{"formula": "SrMg2Sb2", "sg": "P-3m1", "xc": "ML-r2SCAN and r2SCAN+rVV10", "static dielectric constant": 13.4}